Machine-learning estimates, not calculations

crystal & space group & case & method & remark & result \\
\hline
HfO2 & Pca21 & Co migration by the interstitial mechanism, polar orthorhombic, charge +1 & ML-DFT (r2SCAN) & - & migration barrier 1.98 eV \\
4H-silicon carbide & - & vacancy–Cl complex (V(Si)–Cl(i)) & ML-estimated hybrid DFT (HSE06) & - & binding energy of the complex (V(Si) (q = -1) + Cl(i) (q = -1) ⇌ (V(Si)-Cl(i)) (q = -2), > 0 is attractive) 4.14 eV \\
gallium antimonide & F-43m & interstitial Zr diffusion, zinc-blende, q = 0 & surrogate DFT (r2SCAN) & - & migration barrier 1.5 eV \\
beta-silicon nitride & P6_3/m & Hf–La complex (HfSi–LaSi) & surrogate hybrid DFT (HSE06) & shallow levels aren't counted & (-1/-2) double acceptor level above the valence band 5.02 eV \\